{"compound": "bilayer AuBr", "method": "ML-r²SCAN+rVV10", "remark": "this method failed a lab check", "W_sep [J/m2]": 0.255}
{"compound": "bilayer CuI", "method": "ML-r²SCAN+rVV10", "remark": "this method failed a lab check", "W_sep [J/m2]": 0.255}
{"compound": "bilayer Li2Pb(OH)6", "method": "ML-r²SCAN+rVV10", "remark": "this method failed a lab check", "W_sep [J/m2]": 0.509}
{"compound": "bilayer Al2Ge2O5(OH)4 (group 1)", "method": "ML-r²SCAN+rVV10", "remark": "this method failed a lab check", "W_sep [J/m2]": 0.402}
{"compound": "2L-AlNb", "method": "ML-r²SCAN+rVV10", "remark": "this method failed a lab check", "W_sep [J/m2]": 0.385}
{"compound": "2L-Ni2SbSe2", "method": "ML-r²SCAN+rVV10", "remark": "this method failed a lab check", "W_sep [J/m2]": 0.492}
{"compound": "2L-FeTeSe", "method": "ML-r²SCAN+rVV10", "remark": "this method failed a lab check", "W_sep [J/m2]": 0.443}
{"compound": "2L-PbF4", "method": "ML-r²SCAN+rVV10", "remark": "this method failed a lab check", "W_sep [J/m2]": 0.437}
{"compound": "2L-MnTe4Br", "method": "ML-r²SCAN+rVV10", "remark": "this method failed a lab check", "W_sep [J/m2]": 0.332}
{"compound": "bilayer TaS2Br2", "method": "ML-r²SCAN+rVV10", "remark": "this method failed a lab check", "W_sep [J/m2]": 0.224}
{"compound": "bilayer CdIn2S4 (group 160)", "method": "ML-r²SCAN+rVV10", "remark": "this method failed a lab check", "W_sep [J/m2]": 0.435}
{"compound": "2L-LaCl3", "method": "ML-r²SCAN+rVV10", "remark": "this method failed a lab check", "W_sep [J/m2]": 0.312}
{"compound": "2L-RhBr", "method": "ML-r²SCAN+rVV10", "remark": "this method failed a lab check", "W_sep [J/m2]": 0.306}
{"compound": "2L-NbSe2I2", "method": "ML-r²SCAN+rVV10", "remark": "this method failed a lab check", "W_sep [J/m2]": 0.232}
{"compound": "2L-Ge2Te3", "method": "ML-r²SCAN+rVV10", "remark": "this method failed a lab check", "W_sep [J/m2]": 0.309}
{"compound": "bilayer VF4", "method": "ML-r²SCAN+rVV10", "remark": "this method failed a lab check", "W_sep [J/m2]": 0.268}
{"compound": "2L-TaNiTe5", "method": "ML-r²SCAN+rVV10", "remark": "this method failed a lab check", "W_sep [J/m2]": 0.347}
{"compound": "bilayer Td-HfS2", "method": "ML-r²SCAN+rVV10", "remark": "this method failed a lab check", "W_sep [J/m2]": 0.273}
{"compound": "2L-NbCoTe4", "method": "ML-r²SCAN+rVV10", "remark": "this method failed a lab check", "W_sep [J/m2]": 0.365}
{"compound": "2L-TaNi2Se3", "method": "ML-r²SCAN+rVV10", "remark": "this method failed a lab check", "W_sep [J/m2]": 0.343}
{"compound": "2L-CNH3F3", "method": "ML-r²SCAN+rVV10", "remark": "this method failed a lab check", "W_sep [J/m2]": 0.310}
{"compound": "bilayer Nb3RhTe8", "method": "ML-r²SCAN+rVV10", "remark": "this method failed a lab check", "W_sep [J/m2]": 0.373}
{"compound": "2L-LiReO2F4", "method": "ML-r²SCAN+rVV10", "remark": "this method failed a lab check", "W_sep [J/m2]": 0.296}
{"compound": "2L-Y2HI2", "method": "ML-r²SCAN+rVV10", "remark": "this method failed a lab check", "W_sep [J/m2]": 0.241}